# Predictions of a model fitted to DFT for materials that may not exist

a-Si0.76Zr0.24O1.405N0.396 | ML-r²SCAN with HSE06's shift (remark: a learned potential made the glass; this method failed a lab check) | predicted E_g (Tauc): 4.3 eV
orthorhombic Ba2 N3 Pa1 in Immm | ML-DFT-r2SCAN | hole effective mass: 0.7 m_e
NaCl-type holmium arsenide (100) contact to cubic barium stannate (110) | ML-r²SCAN+rVV10 with HSE06 band edges (remark: this method failed a lab check; 4f levels left out) | n-type Schottky barrier height: -0.5 eV
monoclinic Ba1 Sc2 Si2 in P21/c, paired Sc-on-Si and Si-on-Sc antisites, charge: 0 | ML-DFT-r2SCAN | ΔE for site exchange of a nearby atom pair: 3.0 eV
orthorhombic yttrium molybdate (Y2Mo3O12) in Pba2, F-on-O substitution (F_O) | ML-r²SCAN with HSE06 band edges (remark: further charges may be stable) | transition level ε(+/0) measured from the VBM: 4.1 eV
amorphous La68Hf18Zr14 oxide | ML-r²SCAN+rVV10 (remark: a learned potential made the glass) | elastic modulus (E): 94 GPa
tetragonal Ga1 In1 Te4 Zn1 in I-4 | ML-r²SCAN+rVV10 | hole effective mass: 0.5 m_e
tetragonal As2 Mg1 Sn1(1 1 0) surface in I-42d | ML-r²SCAN+rVV10 | E_surf: 0.8 J m⁻²
tin(101)/1L-PdS2 | ML-r²SCAN+rVV10 | work per unit area to rigidly separate the interface: 0.4 J m⁻²
orthorhombic Ir1 Si2 Sr1 in Cmcm | ML-DFT-r2SCAN | intrinsic resistivity at 300 K: 31 uOhm cm
HgGa4Sb4S in Cm, temperature: 300 | ML-DFT-r2SCAN | κ_L (avg., isotopically pure, 300 K, r2SCAN-BTE): 3.0 W m-1 K-1
FeZnPdO4 in Imma, neutral O vacancy, O-rich | ML-DFT-r2SCAN | formation energy E_f: 2.4 eV
cubic C9 Ni4 Y2 in Fm-3m | ML-DFT-r2SCAN | intrinsic resistivity at 300 K: 51 uOhm cm
cubic Mo1 Pt3(1 1 1) surface in Pm-3m | ML-DFT-r2SCAN | work function φ: 5.3 eV
niobium pentoxide (110) covered by Cu3Au(111) | ML-r²SCAN+rVV10 with HSE06 band edges | n-type Schottky barrier height: 1.2 eV
monoclinic N4 S15 Sc2 Ti2 in Cc | ML-DFT-r2SCAN | average electron effective mass: 5 m_e
tungsten disilicide (001) covered by tungsten(110) | ML-r²SCAN+rVV10 (remark: this method failed a lab check) | work of separation W_sep: 4.9 J m⁻²
orthorhombic Be1 Ni4 Zn3 in C222 | ML-DFT-PBEsol | elastic shear modulus: 72 GPa
tetragonal In4 Pt2 Ta1 Ti1 in P4/mmm | ML-DFT-r2SCAN | elastic shear modulus: 46 GPa
I41/amd YSi2(001) on Fm-3m Li3Sb(110), fit 3 | ML-r²SCAN+rVV10 with HSE06 band edges (remark: this method failed a lab check) | n-type Schottky barrier height: 0.6 eV
CsMnInTe3 in C2/c, Sc on Mn's site, in the growth that favours it most | ML-r²SCAN+rVV10 with HSE06 band edges (remark: further charges may be stable) | midgap formation energy: 1.0 eV
a-Si0.56Mg0.44O0.813N0.498 | an ML model of a learned potential | specific mass: 2.8 g/cm³
Al2O3 in Pbcn, Cu on O's site | ML-DFT-HSE06 (remark: further charges may be stable) | transition level ε(+/0) measured from the VBM: 4.4 eV
tetragonal Ba2 F1 In1 O3 in P4/nmm, H at an interstitial site (H_i), in the growth environment that most promotes this defect | ML-r²SCAN with HSE06 band edges (remark: further charges may be stable) | midgap formation energy: 0.8 eV
tetragonal Au1 Ga1 O2 in P42/mmc | ML-DFT-r2SCAN | ΔE_f: -1.2 eV per atom
β-(AlxGa1−x)2O3 (x = 0.625)/β-(AlxGa1−x)2O3 (x = 0.25) interface, coherently strained to (001)-oriented β-Al1.25In0.25Ga0.5O3 | an ML model of a dielectric-dependent hybrid + spin-orbit coupling (remark: this method failed a lab check) | valence-band offset (first layer minus the second layer): -0.2 eV
monoclinic Nd1 O6 Sr2 Ta1 in Pc, neutral O-site vacancy (V_O), μ_O at the O-rich limit | ML-DFT-HSE06 | formation energy E_f: 6.7 eV
Co36Mo24Al40 metallic glass | ML-DFT-r2SCAN (remark: a learned potential made the glass) | gravimetric density: 6.9 g/cm³
In0.625Al0.0625Ga0.3125As/InxAl1−xSb (x = 0.0625) interface, coherently strained to (001)-oriented GaSb | ML-HSE06 + spin-orbit coupling (remark: this method failed a lab check) | conduction-band offset (second layer minus the first layer): 1.3 eV
orthorhombic H4 Mg2 Os1 in Cmcm, paired Mg-on-H and H-on-Mg antisites, charge: 0 | ML-DFT-r2SCAN | ΔE for site exchange of a nearby atom pair: 3.3 eV
amorphous 46.1Al2O3–43.8TiO2–10.2Ta2O5 (mol%) | ML-DFT-r2SCAN (remark: a learned potential made the glass) | formation energy: -3.0 eV per atom
cubic Au1 Ni1 Ta6 in Pm-3 | ML-DFT-r2SCAN | incompressibility: 218 GPa